Predictions of a model fitted to DFT (not calculations).

Task: estimate the ML-r2SCAN+rVV10 result for CrK<sub>2</sub>P<sub>2</sub>S<sub>7</sub> (C2/m).
Answer: shear modulus G 10 GPa

Q: What does ML-DFT-r2SCAN give for Ag<sub>6</sub>Cu<sub>9</sub>K<sub>5</sub>Te<sub>10</sub> (C2/m)?
A: The shear modulus G is 15 GPa.

Q: What does ML-DFT-PBEsol give for IrNi<sub>3</sub>Co<sub>2</sub> (C2/m)?
A: The shear modulus G is 116 GPa.

Task: estimate the ML-r2SCAN+U result for Au2Fe(SO4)2·6H2O (P21/c).
Answer: shear modulus G 10 GPa

Q: What does ML-r2SCAN+U give for Al<sub>2</sub>SnHfBe<sub>2</sub>O<sub>8</sub> (P2<sub>1</sub>/c)?
A: The shear modulus G is 70 GPa.

Task: estimate the ML-DFT-r2SCAN result for IrRuLaP<sub>2</sub> (P4/nmm).
Answer: shear modulus G 92 GPa

Q: What does ML-r2SCAN+rVV10 give for Ga<sub>2</sub>SrSe<sub>2</sub>S<sub>2</sub> (Cccm)?
A: The shear modulus G is 24 GPa.

Task: estimate the ML-DFT-r2SCAN result for Gd3Am2Tl5N4O6 (Pca21).
Answer: shear modulus G 32 GPa